Surrogate-model predictions

At the ML-r²SCAN+rVV10 level, a Sn (100)/CuAl (001) stack shows a work of separation W$_{sep}$ of 1.9 J/m^2.
At the ML-r²SCAN+rVV10 level, a Hf (10$\bar{1}$1)/RbTbSe$_2$ (0001) stack (remark: this method failed a lab check: work of separation) shows a work of separation W$_{sep}$ of 0.4 J/m^2.
At the ML-r²SCAN+rVV10 level, a CaWO$_4$ (101)/ZnSiN$_2$ (120) stack shows a work of separation W$_{sep}$ of 1.2 J/m^2.
According to ML-r²SCAN+rVV10, an InN (11$\bar{2}$0)/KAuO$_2$ (010) stack has a work of separation W$_{sep}$ of 0.5 J/m^2.
According to ML-r²SCAN+rVV10, La(001) on N-ended Ta2N(0001) (ε-Fe2N structure) (remark: this method has passed no lab check, and failed one on pairs that react) has a work of separation W$_{sep}$ of 3 J/m^2.
At the ML-r²SCAN+rVV10 level, a LaN (100)/SrMoO$_4$ (001) stack shows a work of separation W$_{sep}$ of 0.9 J/m^2.
At the ML-r²SCAN+rVV10 level, the Ni (111)/N-terminated Ti$_3$AlN (001) (antiperovskite type) interface (remark: this method has passed no lab check, and failed one on pairs that react) shows a work of separation W$_{sep}$ of 3.8 J/m^2.
At the ML-r²SCAN+rVV10 level, the Re (0001)/Ti-terminated TiB$_2$ (0001) (aluminium diboride type) interface (remark: this method has passed no lab check, and failed one on pairs that react) shows a work of separation W$_{sep}$ of 5.6 J/m^2.
At the ML-r²SCAN+rVV10 level, a NaCl (100)/cubic CdSe (100) stack shows a work of separation W$_{sep}$ of 0.3 J/m^2.
According to ML-r²SCAN+rVV10, the Sr (001)/Al-terminated Nb$_2$AlC (0001) (211 MAX type) interface (remark: this method has passed no lab check, and failed one on pairs that react) has a work of separation W$_{sep}$ of 1.6 J/m^2.
According to ML-r²SCAN+rVV10, a Cu (100)/LaMg$_3$ (100) stack has a work of separation W$_{sep}$ of 2.2 J/m^2.
According to ML-r²SCAN+rVV10, a V$_3$Sn (110)/Fe$_3$Al$_2$Si$_4$ (010) stack has a work of separation W$_{sep}$ of 4.9 J/m^2.
According to ML-r²SCAN+rVV10, Im-3m Na(110) on P-1 Ca2V2O7(101) (remark: this method failed a lab check: work of separation) has a work of separation W$_{sep}$ of 1.1 J/m^2.
According to ML-r²SCAN+rVV10, Be(0001) on CoSi(001) (FeSi structure) (remark: this method has passed no lab check, and failed one on pairs that react) has a work of separation W$_{sep}$ of 3.1 J/m^2.
At the ML-r²SCAN+rVV10 level, a MnPS$_3$ (001)/FeAs$_2$ (010) stack shows a work of separation W$_{sep}$ of 0.3 J/m^2.
According to ML-r²SCAN+rVV10, a ZrTe$_2$ (0001)/Sr$_4$P$_2$O (101) stack (remark: this method failed a lab check: work of separation) has a work of separation W$_{sep}$ of 0.7 J/m^2.